Compound	Method	Remark	Electron barrier [eV]
As(0001)/1L PtS₂	ML-r2SCAN+rVV10 with HSE06 band edges	this method failed a lab check	0.4
Al(111)/1L ZrSe₃	ML-r2SCAN+rVV10 with HSE06 band edges	this method failed a lab check	0.3
monolayer GeS on NbSe2	ML-r2SCAN+rVV10 with HSE06 band edges	this method failed a lab check	2.1
Ir(110)/1L GaTe	ML-r2SCAN+rVV10 with HSE06 band edges	this method failed a lab check	0.8
Pb(111)/1L MoSe₂	ML-r2SCAN+rVV10 with HSE06 band edges	this method failed a lab check	0.5
Au(100)/1L α-In₂Se₃ (octahedral In down)	ML-r2SCAN+rVV10 with HSE06 band edges	this method failed a lab check	-0.4
Pd(111)/1L Bi₂Te₃	ML-r2SCAN+rVV10 with HSE06 band edges	this method failed a lab check	-0.4
NbN(100)/1L MoSi₂N₄	ML-r2SCAN+rVV10 with HSE06 band edges	this method failed a lab check	-0.2
Ru(101̄1)/1L Sb₂Te₃	ML-r2SCAN+rVV10 with HSE06 band edges	this method failed a lab check	-0.2
monolayer α-In2Se3 (tetrahedral In down) on Ru(10-11)	ML-r2SCAN+rVV10 with HSE06 band edges	this method failed a lab check	0.3
Nb₂CS₂/1L WSe₂	ML-r2SCAN+rVV10 with HSE06 band edges	this method failed a lab check	1.9
Cu(111)/1L α-In₂Se₃ (tetrahedral In down)	ML-r2SCAN+rVV10 with HSE06 band edges	this method failed a lab check	0.3
Ru(101̄1)/1L GaS	ML-r2SCAN+rVV10 with HSE06 band edges	this method failed a lab check	0.9
PdBi₂/1L WSSe (S side down)	ML-r2SCAN+rVV10 with HSE06 band edges	this method failed a lab check	0.3
Zr(0001)/1L ZrSe₂	ML-r2SCAN+rVV10 with HSE06 band edges	this method failed a lab check	0.3
Tl(0001)/1L h-BN	ML-r2SCAN+rVV10 with HSE06 band edges	this method failed a lab check	2.2
monolayer ZrS2 on CoSi2(110)	ML-r2SCAN+rVV10 with HSE06 band edges	this method failed a lab check	0.4
monolayer PdSe2 on Ti(11-20)	ML-r2SCAN+rVV10 with HSE06 band edges	this method failed a lab check	1.3
Au(110)/1L MoTe₂	ML-r2SCAN+rVV10 with HSE06 band edges	this method failed a lab check	0.5
AuIn₂(111)/1L MoSe₂	ML-r2SCAN+rVV10 with HSE06 band edges	this method failed a lab check	0.6
Mg(0001)/1L PdS₂	ML-r2SCAN+rVV10 with HSE06 band edges	this method failed a lab check	0.7
CoSi₂(111)/1L ZrSe₃	ML-r2SCAN+rVV10 with HSE06 band edges	this method failed a lab check	0.3
ZrSiS/1L PbI₂	ML-r2SCAN+rVV10 with HSE06 band edges	this method failed a lab check	0.6
Ga(010)/1L SnS	ML-r2SCAN+rVV10 with HSE06 band edges	this method failed a lab check	0.9
IrTe₂/1L GeS	ML-r2SCAN+rVV10 with HSE06 band edges	this method failed a lab check	1.7
monolayer BiOBr on TaN(110)	ML-r2SCAN+rVV10 with HSE06 band edges	this method failed a lab check	-0.5
Cu(100)/1L SnSe	ML-r2SCAN+rVV10 with HSE06 band edges	this method failed a lab check	0.6
Sb(011̄2)/1L WSe₂	ML-r2SCAN+rVV10 with HSE06 band edges	this method failed a lab check	0.8
TiS₂/1L WS₂	ML-r2SCAN+rVV10 with HSE06 band edges	this method failed a lab check	1.9
monolayer SnSe on Cd(0001)	ML-r2SCAN+rVV10 with HSE06 band edges	this method failed a lab check	0.6
monolayer Bi2Se3 on Co(0001)	ML-r2SCAN+rVV10 with HSE06 band edges	this method failed a lab check	-0.8
Al(110)/1L SnO	ML-r2SCAN+rVV10 with HSE06 band edges	this method failed a lab check	1.6